# Properties predicted by machine learning for real and hypothetical materials (not simulated directly)

Task: estimate the ML-r²SCAN+rVV10 result for amorphous Si63Ta14Sr14Li9 oxide (remark: a learned potential made the glass).
Answer: ρ 3.51 g/cm3

Q: What does ML-r²SCAN+rVV10 give for amorphous Te-Ga-Sb-In (25 at.% Ga, 22 at.% Sb and 14 at.% In, balance Te) (remark: a learned potential made the glass)?
A: The ρ is 5.76 g/cm3.

Q: What does ML-r²SCAN+rVV10 give for amorphous hafnium lanthanum aluminum oxide (La/(Hf+La+Al) = 0.17, Al/(Hf+La+Al) = 0.1) (remark: a learned potential made the glass)?
A: The ρ is 8.37 g/cm3.

Q: What does ML-r²SCAN+rVV10 give for amorphous hafnium lanthanum titanium oxide (La/(Hf+La+Ti) = 0.33, Ti/(Hf+La+Ti) = 0.07) (remark: a learned potential made the glass)?
A: The ρ is 7.93 g/cm3.

Task: estimate the ML-r²SCAN+rVV10 result for amorphous Ta-Nb-O (cation ratio Ta:Nb = 57:43) (remark: a learned potential made the glass).
Answer: ρ 5.95 g/cm3

Q: What does ML-r²SCAN+rVV10 give for amorphous zinc gallium oxide (Zn0.82Ga0.18O1.09) (remark: a learned potential made the glass)?
A: The ρ is 5.42 g/cm3.

Task: estimate the ML-r²SCAN+rVV10 result for amorphous silicon magnesium phosphorus oxide (Mg/(Si+Mg+P) = 0.19, P/(Si+Mg+P) = 0.18) (remark: a learned potential made the glass).
Answer: ρ 2.39 g/cm3

Q: What does ML-DFT (r2SCAN) give for amorphous Ni-Hf-Ca (16 at.% Hf and 11 at.% Ca, balance Ni) (remark: a learned potential made the glass)?
A: The ρ is 8.98 g/cm3.

Task: estimate the ML-r²SCAN+rVV10 result for amorphous Hf58Te42 oxide (remark: a learned potential made the glass).
Answer: ρ 7.33 g/cm3

Q: What does ML-r²SCAN+rVV10 give for amorphous silicon barium magnesium oxide (Ba/(Si+Ba+Mg) = 0.39, Mg/(Si+Ba+Mg) = 0.06) (remark: a learned potential made the glass)?
A: The ρ is 3.92 g/cm3.

Task: estimate the ML-r²SCAN+rVV10 result for amorphous Si2TeSe2 (remark: a learned potential made the glass).
Answer: ρ 3.55 g/cm3

Q: What does ML-r²SCAN+rVV10 give for amorphous Se52Ti11Te37 (remark: a learned potential made the glass)?
A: The ρ is 4.93 g/cm3.

Q: What does ML-r²SCAN+rVV10 give for amorphous In68Sn24Ti8 oxide (remark: a learned potential made the glass)?
A: The ρ is 6.61 g/cm3.

Q: What does ML-r²SCAN+rVV10 give for amorphous Te-Ti-Ga-S (28 at.% Ti, 26 at.% Ga and 14 at.% S, balance Te) (remark: a learned potential made the glass)?
A: The ρ is 5.10 g/cm3.

Task: estimate the ML-r²SCAN+rVV10 result for amorphous Se-Ga-Si (29 at.% Ga and 22 at.% Si, balance Se) (remark: a learned potential made the glass).
Answer: ρ 4.23 g/cm3

Task: estimate the ML-r²SCAN+rVV10 result for amorphous Si53W47 oxide (remark: a learned potential made the glass).
Answer: ρ 3.96 g/cm3